Estimated by a model fitted to DFT

When F-43m Li2AgSb(100) on P-4m2 CdZnTe2(100) [zincblende (110)] is calculated with ML-estimated r²SCAN+rVV10, the W_sep is 0.73 J m-2.
We ran ML-estimated r²SCAN+rVV10 on a cubic LaPd₃ (111)/antifluorite Rh₂P (111) stack and found that its W_sep is 2.48 J m-2.
When a tetragonal TlInSe₂ (110)/cubic SiGe (110) stack is calculated with ML-estimated r²SCAN+rVV10, the W_sep is 1.43 J m-2.
When a tetragonal CuMnAs (100)/marcasite-type OsSb₂ (110) stack is calculated with ML-estimated r²SCAN+rVV10 (remark: this method failed a lab check: work of separation), the W_sep is 1.38 J m-2.
When a NaTl-type LiGa (100)/α-Al (100) stack is calculated with ML-estimated r²SCAN+rVV10, the W_sep is 1.49 J m-2.
We ran ML-estimated r²SCAN+rVV10 on a tetragonal GeO₂ (100)/loellingite FeAs₂ (010) stack and found that its W_sep is 0.6 J m-2.
We ran ML-estimated r²SCAN+rVV10 on a hexagonal TiSe (101̄0)/cubic Ba₃SnO (100) stack and found that its W_sep is 1.11 J m-2.
We ran ML-estimated r²SCAN+rVV10 on a rhombohedral Ti₅Al₂C₃ (0001)/cubic AlAs (111)A stack (remark: this method failed a lab check: work of separation) and found that its W_sep is 2.83 J m-2.
When a cubic BaS (100)/monoclinic BiVO₄ (010) stack is calculated with ML-estimated r²SCAN+rVV10, the W_sep is 0.6 J m-2.
We ran ML-estimated r²SCAN+rVV10 on Pnma ZrGe(010) on P4/nmm WO3(001) (remark: this method failed a lab check: work of separation) and found that its W_sep is 1.86 J m-2.
When a rhombohedral Bi (011̄2)/monoclinic In₂Ge₂O₇ (010) stack is calculated with ML-estimated r²SCAN+rVV10 (remark: this method failed a lab check: work of separation), the W_sep is 0.8 J m-2.
When a fluorite-type PrH₂ (111)/hexagonal Nb₃S₄ (101̄0) stack is calculated with ML-estimated r²SCAN+rVV10, the W_sep is 1.66 J m-2.
When an orthorhombic PdSi (111)/hcp Er (0001) stack is calculated with ML-estimated r²SCAN+rVV10, the W_sep is 3.52 J m-2.
When a tetragonal Mo₅Si₃ (110)/bcc Li (110) stack is calculated with ML-estimated r²SCAN+rVV10, the W_sep is 2.32 J m-2.
When I41/amd Mo2N(101) on R-3m RbHoO2(10-14) is calculated with ML-estimated r²SCAN+rVV10 (remark: this method failed a lab check: work of separation), the W_sep is 1.72 J m-2.
When an orthorhombic CaAg (001)/cubic Si (110) stack is calculated with ML-estimated r²SCAN+rVV10 (remark: this method failed a lab check: work of separation), the W_sep is 2.31 J m-2.
When a cubic LuNiSb (100)/cubic KMgF₃ (100) stack is calculated with ML-estimated r²SCAN+rVV10, the W_sep is 0.63 J m-2.
We ran ML-estimated r²SCAN+rVV10 on a tetragonal NbP (001)/matlockite-type PbBrF (001) stack (remark: this method failed a lab check: work of separation) and found that its W_sep is 1.46 J m-2.
We ran ML-estimated r²SCAN+rVV10 on Pnna GeAsSe(001) on Fm-3m BaS(100) and found that its W_sep is 0.37 J m-2.
When a fcc Co (111)/InSe (0001) [P6̄m2] stack is calculated with ML-estimated r²SCAN+rVV10 (remark: this method failed a lab check: work of separation), the W_sep is 1.01 J m-2.
We ran ML-estimated r²SCAN+rVV10 on Fm-3m Pb(111) on Fd-3m LaRh2(111) and found that its W_sep is 2.27 J m-2.
We ran ML-estimated r²SCAN+rVV10 on Sb(0001) on KBr(001) (rock salt structure) (remark: this method failed a lab check: a work of adhesion's change between two substrates) and found that its W_sep is 0.21 J m-2.
We ran ML-estimated r²SCAN+rVV10 on Cmcm FeAl6(001) on Fm-3m NaBr(110) (remark: this method failed a lab check: work of separation) and found that its W_sep is 0.41 J m-2.
We ran ML-estimated r²SCAN+rVV10 on a hexagonal Ni₃N (101̄1)/zinc-blende BeTe (100) stack (remark: this method failed a lab check: work of separation) and found that its W_sep is 2.63 J m-2.